We used a machine-learned model to estimate what the named method would give for every value below; these are not calculations or measurements. Some random noise has been added.

Result for Pd(111)/MgAl2O4(001) (spinel structure) with Cl at a coverage of 0.86 ML between film and substrate (remark: this method failed a lab check: a work of adhesion's change between two substrates), ML-predicted r2SCAN+rVV10 level, separation energy per unit area (after relaxation, impurity kept on the side that minimizes the energy): 0.4 J/m2.
If ML-predicted r2SCAN is used for Fe(110) on SrF2(111) (fluorite structure) with F at an areal density of 5.8 nm^-2 trapped beneath the film (remark: not checked against measurements), the resulting impurity-modified work of separation is 0.6 J/m².
Question: For the Ta(110)/baddeleyite-type HfO2(-111) stack with B at a coverage of 0.64 ML between the layers (remark: this method failed a lab check: a work of adhesion's change between two substrates), what is the separation energy per unit area (after relaxation, impurity kept on the side that minimizes the energy) in ML-predicted r2SCAN+rVV10? Answer: 1.6 J/m².
The entry for an interface holding a sheet density of 1.1e15 B atoms per cm² between CuPd(110) and bixbyite-type In2O3(110) (remark: not checked against measurements) records the ML-predicted r2SCAN work of separation as 2.2 J/m².
Note that the ML-predicted r2SCAN separation energy per unit area (after relaxation, impurity kept on the side that minimizes the energy) for a film of TiAl(101) on CaF2(111) (fluorite structure) with S at an areal density of 3.0 nm^-2 at the interface (remark: not checked against measurements) is 0.5 J/m².
For the relaxed interfacial work of separation for matlockite-type LaOBr(001) coated with Cd(0001), with Al at an areal density of 1.7 nm^-2 at the boundary (remark: not checked against measurements), the ML-predicted r2SCAN value is 0.08 J/m2.
The value we adopt for the ML-predicted r2SCAN+rVV10 interfacial work of separation (both surfaces relaxed, impurity retained by the one that binds it more strongly) of Cr(110) on FeB-type TiB(210) with 1.3e15 atoms/cm² of Al trapped beneath the film (remark: this method has passed no lab check, and failed one on pairs that react) is 3.1 J/m².
At the ML-predicted r2SCAN+rVV10 level, the relaxed work of adhesion for B-ended CuAl2-type W2B(001) covered first with H at a coverage of 0.58 ML and then with Tl(0001) (remark: this method has passed no lab check, and failed one on pairs that react) is about 1.1 J/m².
In this work, the relaxed work of adhesion for an interface holding Al at an areal density of 12.1 nm^-2 between Sn(100) and lithium niobate-type LiTaO3(10-10) (remark: not checked against measurements) at the ML-predicted r2SCAN level is 1.02 J/m2.
The predicted work of separation (relaxed, with the impurity staying on whichever surface gives the lower energy) for Ni(111) on spinel-type ZnAl2O4(001) with an amount of H equivalent to 0.27 ML trapped beneath the film (remark: this method failed a lab check: a work of adhesion's change between two substrates), using ML-predicted r2SCAN+rVV10, is about 1.5 J/m².
Using ML-predicted r2SCAN, we find that the relaxed adhesion energy (work per area to split the interface, minimized over which surface keeps the impurity) for the Nb(110)/polar orthorhombic hafnia-type HfO2(210) junction incorporating 8.8 atoms/nm² of H (remark: not checked against measurements) is 0.9 J/m2.
This section concerns Rh(001) in contact with Ga2O3(100) (β-gallia structure) across an interface containing a sheet density of 8.5e14 N atoms per cm² (remark: not checked against measurements), whose work of separation (relaxed separated slabs minus the joined interface, per unit area, with the impurity on its preferred side) in ML-predicted r2SCAN is 0.15 J/m2.
Modelling the W(110)/fluorite-type CaF2(111) stack with F at a coverage of 0.91 ML between the layers (remark: not checked against measurements) with ML-predicted r2SCAN, one finds that the work of adhesion (energy per area to part the interface into relaxed surfaces, leaving the impurity where the energy is lower) is 0.16 J/m2.
The table lists the ML-predicted r2SCAN+rVV10 relaxed work of adhesion for an overlayer of CuAu(101) on TaN(110) (rock salt structure) with 0.58 ML of Cl at the buried interface (remark: this method has passed no lab check, and failed one on pairs that react) as 0.85 J/m2.
ML-predicted r2SCAN+rVV10 predicts the relaxed work of adhesion for RuAl(110) in contact with Y-ended aluminium diboride-type YB2(11-21) across an interface containing Cl at 8.4 atoms per nm² (remark: this method has passed no lab check, and failed one on pairs that react) to be 0.8 J/m2.
We consider the Bi(0001)/Mo-ended rhombohedral MoB2-type MoB2(0001) boundary decorated with a sheet density of 1.2e15 B atoms per cm² (remark: not checked against measurements), for which the ML-predicted r2SCAN interfacial work of separation is 1.1 J/m².
We consider Au(111)/Mo-ended rhombohedral MoB2-type MoB2(0001) with S at an areal density of 12.7 nm^-2 between film and substrate (remark: this method has passed no lab check, and failed one on pairs that react), for which the ML-predicted r2SCAN+rVV10 relaxed adhesion energy (work per area to split the interface, minimized over which surface keeps the impurity) is about 0.29 J/m².
